Surrogate-model predictions

1. YGe(010) (Cmcm) grown on ZrIr3(110) (Pm-3m): estimated r²SCAN+rVV10 interface separation energy 4.46 J/m²
2. CuAu(101) on ScB2(10−11) (aluminium diboride structure): estimated r²SCAN+rVV10 (remark: this method has passed no lab check, and failed one on pairs that react) work of interfacial separation per unit area 2.97 J/m²
3. NbPd3(101) (I4/mmm) grown on TiAl(001) (P4/mmm): estimated r²SCAN+rVV10 interface separation energy 4.44 J/m²
4. PtSn(10-10) (P6_3/mmc) grown on LaRh(010) (Cmcm): estimated r²SCAN+rVV10 interface separation energy 2.21 J/m²